β-Al$_{1.5}$In$_{0.25}$Ga$_{0.25}$O$_3$/β-AlIn$_{0.5}$Ga$_{0.5}$O$_3$ heterojunction, (−201) orientation, at the in-plane lattice constant of β-Ga$_2$O$_3$ / an ML model of a dielectric-dependent hybrid with spin–orbit coupling (remark: this method failed a lab check) / valence band offset (β-Al$_{1.5}$In$_{0.25}$Ga$_{0.25}$O$_3$ relative to β-AlIn$_{0.5}$Ga$_{0.5}$O$_3$) -0.44 eV
β-Al$_{0.5}$Ga$_{1.5}$O$_3$/β-Al$_{0.5}$In$_{0.25}$Ga$_{1.25}$O$_3$ heterojunction, (001) orientation, at the in-plane lattice constant of β-Al$_{0.5}$In$_{0.5}$GaO$_3$ / an ML model of a dielectric-dependent hybrid with spin–orbit coupling (remark: this method failed a lab check) / valence band offset (β-Al$_{0.5}$Ga$_{1.5}$O$_3$ relative to β-Al$_{0.5}$In$_{0.25}$Ga$_{1.25}$O$_3$) 0.00 eV
BaZrO$_3$/Ba$_{0.5}$Sr$_{0.5}$HfO$_3$ heterojunction, (001) orientation, at the in-plane lattice constant of KNbO$_3$ / an ML model of a dielectric-dependent hybrid with spin–orbit coupling (remark: this method failed a lab check) / valence band offset (BaZrO$_3$ relative to Ba$_{0.5}$Sr$_{0.5}$HfO$_3$) 0.08 eV
β-Al$_{0.5}$In$_{0.5}$GaO$_3$/β-In$_{0.5}$Ga$_{1.5}$O$_3$ heterojunction, (010) orientation, at the in-plane lattice constant of β-AlGaO$_3$ / an ML model of a dielectric-dependent hybrid with spin–orbit coupling (remark: this method failed a lab check) / valence band offset (β-Al$_{0.5}$In$_{0.5}$GaO$_3$ relative to β-In$_{0.5}$Ga$_{1.5}$O$_3$) 0.18 eV
β-AlGaO$_3$/β-Al$_{1.5}$Ga$_{0.5}$O$_3$ heterojunction, (−201) orientation, at the in-plane lattice constant of β-Al$_{0.5}$Ga$_{1.5}$O$_3$ / an ML model of a dielectric-dependent hybrid with spin–orbit coupling (remark: this method failed a lab check) / valence band offset (β-AlGaO$_3$ relative to β-Al$_{1.5}$Ga$_{0.5}$O$_3$) 0.19 eV
LaScO$_3$/SrHf$_{0.5}$Ti$_{0.5}$O$_3$ heterojunction, (001) orientation, at the in-plane lattice constant of NaNbO$_3$ / an ML model of a dielectric-dependent hybrid with spin–orbit coupling (remark: this method failed a lab check) / valence band offset (LaScO$_3$ relative to SrHf$_{0.5}$Ti$_{0.5}$O$_3$) 0.31 eV
SrSnO3/SrZr0.25Sn0.75O3 on SrTiO3(001) / an ML model of a dielectric-dependent hybrid with spin–orbit coupling (remark: this method failed a lab check) / valence band offset (SrSnO$_3$ relative to SrZr$_{0.25}$Sn$_{0.75}$O$_3$) -0.02 eV
β-Al$_{0.25}$Ga$_{1.75}$O$_3$/β-Al$_{0.25}$In$_{0.5}$Ga$_{1.25}$O$_3$ heterojunction, (−201) orientation, at the in-plane lattice constant of β-AlGaO$_3$ / an ML model of a dielectric-dependent hybrid with spin–orbit coupling (remark: this method failed a lab check) / valence band offset (β-Al$_{0.25}$Ga$_{1.75}$O$_3$ relative to β-Al$_{0.25}$In$_{0.5}$Ga$_{1.25}$O$_3$) -0.46 eV
La$_{0.5}$Bi$_{0.5}$InO$_3$/Ba$_{0.5}$Sr$_{0.5}$TiO$_3$ heterojunction, (001) orientation, at the in-plane lattice constant of YSc$_{0.25}$In$_{0.75}$O$_3$ / an ML model of a dielectric-dependent hybrid with spin–orbit coupling (remark: this method failed a lab check) / valence band offset (La$_{0.5}$Bi$_{0.5}$InO$_3$ relative to Ba$_{0.5}$Sr$_{0.5}$TiO$_3$) 0.38 eV
β-Al$_{1.25}$In$_{0.5}$Ga$_{0.25}$O$_3$/β-Al$_{0.25}$In$_{0.25}$Ga$_{1.5}$O$_3$ heterojunction, (010) orientation, at the in-plane lattice constant of β-Al$_{0.5}$Ga$_{1.5}$O$_3$ / an ML model of a dielectric-dependent hybrid with spin–orbit coupling (remark: this method failed a lab check) / valence band offset (β-Al$_{1.25}$In$_{0.5}$Ga$_{0.25}$O$_3$ relative to β-Al$_{0.25}$In$_{0.25}$Ga$_{1.5}$O$_3$) -0.14 eV
KTa0.5Nb0.5O3/BaGeO3 on KTaO3(001) / an ML model of a dielectric-dependent hybrid with spin–orbit coupling (remark: this method failed a lab check) / valence band offset (KTa$_{0.5}$Nb$_{0.5}$O$_3$ relative to BaGeO$_3$) -0.28 eV
PbZrO$_3$/Ba$_{0.5}$Sr$_{0.5}$TiO$_3$ heterojunction, (001) orientation, at the in-plane lattice constant of KTa$_{0.5}$Sb$_{0.5}$O$_3$ / an ML model of a dielectric-dependent hybrid with spin–orbit coupling (remark: this method failed a lab check) / valence band offset (PbZrO$_3$ relative to Ba$_{0.5}$Sr$_{0.5}$TiO$_3$) 0.60 eV
SrSnO$_3$/PbZr$_{0.25}$Ti$_{0.75}$O$_3$ heterojunction, (001) orientation, at the in-plane lattice constant of SrTiO$_3$ / an ML model of a dielectric-dependent hybrid with spin–orbit coupling (remark: this method failed a lab check) / valence band offset (SrSnO$_3$ relative to PbZr$_{0.25}$Ti$_{0.75}$O$_3$) -1.81 eV
KTaO$_3$/SrHfO$_3$ heterojunction, (001) orientation, at the in-plane lattice constant of LSAT / an ML model of a dielectric-dependent hybrid with spin–orbit coupling (remark: this method failed a lab check) / valence band offset (KTaO$_3$ relative to SrHfO$_3$) 0.03 eV
SrZr$_{0.25}$Sn$_{0.75}$O$_3$/LaAl$_{0.75}$Y$_{0.25}$O$_3$ heterojunction, (001) orientation, at the in-plane lattice constant of NdGaO$_3$ / an ML model of a dielectric-dependent hybrid with spin–orbit coupling (remark: this method failed a lab check) / valence band offset (SrZr$_{0.25}$Sn$_{0.75}$O$_3$ relative to LaAl$_{0.75}$Y$_{0.25}$O$_3$) -0.65 eV
KTa0.75Nb0.25O3/KTa0.25Sb0.75O3 on BaTiO3(001) / an ML model of a dielectric-dependent hybrid with spin–orbit coupling (remark: this method failed a lab check) / valence band offset (KTa$_{0.75}$Nb$_{0.25}$O$_3$ relative to KTa$_{0.25}$Sb$_{0.75}$O$_3$) 0.30 eV
β-Al$_{0.75}$Ga$_{1.25}$O$_3$/β-AlIn$_{0.5}$Ga$_{0.5}$O$_3$ heterojunction, (−201) orientation, at the in-plane lattice constant of β-Al$_{0.75}$Ga$_{1.25}$O$_3$ / an ML model of a dielectric-dependent hybrid with spin–orbit coupling (remark: this method failed a lab check) / valence band offset (β-Al$_{0.75}$Ga$_{1.25}$O$_3$ relative to β-AlIn$_{0.5}$Ga$_{0.5}$O$_3$) -0.43 eV
KTaO$_3$/LaGa$_{0.5}$Sc$_{0.5}$O$_3$ heterojunction, (001) orientation, at the in-plane lattice constant of LaAl$_{0.75}$Sc$_{0.25}$O$_3$ / an ML model of a dielectric-dependent hybrid with spin–orbit coupling (remark: this method failed a lab check) / valence band offset (KTaO$_3$ relative to LaGa$_{0.5}$Sc$_{0.5}$O$_3$) -0.21 eV
LaAl0.25In0.75O3/KTa0.5Sb0.5O3 on KNbO3(001) / an ML model of a dielectric-dependent hybrid with spin–orbit coupling (remark: this method failed a lab check) / valence band offset (LaAl$_{0.25}$In$_{0.75}$O$_3$ relative to KTa$_{0.5}$Sb$_{0.5}$O$_3$) 0.62 eV
KNbO3/La0.5Bi0.5LuO3 on KTaO3(001) / an ML model of a dielectric-dependent hybrid with spin–orbit coupling (remark: this method failed a lab check) / valence band offset (KNbO$_3$ relative to La$_{0.5}$Bi$_{0.5}$LuO$_3$) -1.01 eV
PbSn$_{0.25}$Ti$_{0.75}$O$_3$/BaZr$_{0.75}$Sn$_{0.25}$O$_3$ heterojunction, (001) orientation, at the in-plane lattice constant of KTaO$_3$ / an ML model of a dielectric-dependent hybrid with spin–orbit coupling (remark: this method failed a lab check) / valence band offset (PbSn$_{0.25}$Ti$_{0.75}$O$_3$ relative to BaZr$_{0.75}$Sn$_{0.25}$O$_3$) 1.29 eV
BaTi$_{0.5}$Ge$_{0.5}$O$_3$/La$_{0.5}$Bi$_{0.5}$Ga$_{0.25}$Sc$_{0.75}$O$_3$ heterojunction, (001) orientation, at the in-plane lattice constant of SrTiO$_3$ / an ML model of a dielectric-dependent hybrid with spin–orbit coupling (remark: this method failed a lab check) / valence band offset (BaTi$_{0.5}$Ge$_{0.5}$O$_3$ relative to La$_{0.5}$Bi$_{0.5}$Ga$_{0.25}$Sc$_{0.75}$O$_3$) -1.02 eV
Sr$_{0.5}$Ca$_{0.5}$HfO$_3$/SrZr$_{0.5}$Ge$_{0.5}$O$_3$ heterojunction, (001) orientation, at the in-plane lattice constant of NdGaO$_3$ / an ML model of a dielectric-dependent hybrid with spin–orbit coupling (remark: this method failed a lab check) / valence band offset (Sr$_{0.5}$Ca$_{0.5}$HfO$_3$ relative to SrZr$_{0.5}$Ge$_{0.5}$O$_3$) 0.11 eV
SrTiO$_3$/Ba$_{0.5}$Sr$_{0.5}$Zr$_{0.75}$Hf$_{0.25}$O$_3$ heterojunction, (001) orientation, at the in-plane lattice constant of SrHfO$_3$ / an ML model of a dielectric-dependent hybrid with spin–orbit coupling (remark: this method failed a lab check) / valence band offset (SrTiO$_3$ relative to Ba$_{0.5}$Sr$_{0.5}$Zr$_{0.75}$Hf$_{0.25}$O$_3$) 0.91 eV
SrSnO$_3$/Ba$_{0.5}$Ca$_{0.5}$Hf$_{0.25}$Sn$_{0.75}$O$_3$ heterojunction, (001) orientation, at the in-plane lattice constant of NdScO$_3$ / an ML model of a dielectric-dependent hybrid with spin–orbit coupling (remark: this method failed a lab check) / valence band offset (SrSnO$_3$ relative to Ba$_{0.5}$Ca$_{0.5}$Hf$_{0.25}$Sn$_{0.75}$O$_3$) 0.02 eV
SrZrO$_3$/La$_{0.5}$Bi$_{0.5}$LuO$_3$ heterojunction, (001) orientation, at the in-plane lattice constant of BaZr$_{0.5}$Sn$_{0.5}$O$_3$ / an ML model of a dielectric-dependent hybrid with spin–orbit coupling (remark: this method failed a lab check) / valence band offset (SrZrO$_3$ relative to La$_{0.5}$Bi$_{0.5}$LuO$_3$) -1.27 eV
PbTiO$_3$/KNbO$_3$ heterojunction, (001) orientation, at the in-plane lattice constant of K$_{0.5}$Ag$_{0.5}$Ta$_{0.75}$Sb$_{0.25}$O$_3$ / an ML model of a dielectric-dependent hybrid with spin–orbit coupling (remark: this method failed a lab check) / valence band offset (PbTiO$_3$ relative to KNbO$_3$) 0.99 eV
CaSnO₃/NaSbO₃ interface, (001) orientation, at the in-plane lattice constant of BiAl₀.₇₅Sc₀.₂₅O₃ / an ML model of a dielectric-dependent hybrid with spin–orbit coupling (remark: this method failed a lab check) / valence band offset (CaSnO$_3$ relative to NaSbO$_3$) 0.24 eV
SrHf0.5Ti0.5O3/LaScO3 on La0.5Bi0.5LuO3(001) / an ML model of a dielectric-dependent hybrid with spin–orbit coupling (remark: this method failed a lab check) / valence band offset (SrHf$_{0.5}$Ti$_{0.5}$O$_3$ relative to LaScO$_3$) -0.03 eV
BiInO3/PbZrO3 on CaSnO3(001) / an ML model of a dielectric-dependent hybrid with spin–orbit coupling (remark: this method failed a lab check) / valence band offset (BiInO$_3$ relative to PbZrO$_3$) -0.05 eV
β-Al0.75Ga1.25O3/β-AlGaO3 on β-Ga2O3(010) / an ML model of a dielectric-dependent hybrid with spin–orbit coupling (remark: this method failed a lab check) / valence band offset (β-Al$_{0.75}$Ga$_{1.25}$O$_3$ relative to β-AlGaO$_3$) 0.03 eV
K$_{0.5}$Na$_{0.5}$Nb$_{0.5}$Sb$_{0.5}$O$_3$/KNbO$_3$ heterojunction, (001) orientation, at the in-plane lattice constant of PrScO$_3$ / an ML model of a dielectric-dependent hybrid with spin–orbit coupling (remark: this method failed a lab check) / valence band offset (K$_{0.5}$Na$_{0.5}$Nb$_{0.5}$Sb$_{0.5}$O$_3$ relative to KNbO$_3$) -0.39 eV